Sc2Au3Al5 [Cmc21, orthorhombic]
functional: ML-r2SCAN
ρλ product along the best axis: 12.9 ×10⁻¹⁶ Ω m²

Y2BiB [P63/mmc]
functional: ML-r²SCAN+rVV10
ρλ product along the best axis: 15.5 ×10⁻¹⁶ Ω m²

Hf6Ti3Al2VBi8 [Pmmm]
functional: ML-r2SCAN
ρλ product along the best axis: 21.9 ×10⁻¹⁶ Ω m²

Ca2PtMg3Ga4 [P-4m2, tetragonal]
functional: ML-r2SCAN
ρλ product along the best axis: 11.0 ×10⁻¹⁶ Ω m²

HfCuZn6 [R-3m, rhombohedral]
functional: ML-r2SCAN
ρλ product along the best axis: 13.0 ×10⁻¹⁶ Ω m²

Sr2Pt5Au5 [Pmmm]
functional: ML-r2SCAN
ρλ product along the best axis: 14.1 ×10⁻¹⁶ Ω m²

Sr7CaAl2Cd5 [P42/nmc, tetragonal]
functional: ML-r2SCAN
ρλ product along the best axis: 20.1 ×10⁻¹⁶ Ω m²

SrOs2Sn2 [I4/mmm, tetragonal]
functional: ML-r2SCAN
ρλ product along the best axis: 16.7 ×10⁻¹⁶ Ω m²

RhB (rhodium monoboride) [P63/mmc, hexagonal]
functional: ML-r2SCAN
ρλ product along the best axis: 14.5 ×10⁻¹⁶ Ω m²

Nb3Si5 [P-62c, hexagonal]
functional: ML-r2SCAN
ρλ product along the best axis: 21.2 ×10⁻¹⁶ Ω m²

Mn2Pt5Si [Pbam, orthorhombic]
functional: ML-r2SCAN
ρλ product along the best axis: 33.3 ×10⁻¹⁶ Ω m²

Sm3Zr6Mn6In8Si2 [Cmm2, orthorhombic]
functional: ML-r2SCAN
ρλ product along the best axis: 26.9 ×10⁻¹⁶ Ω m²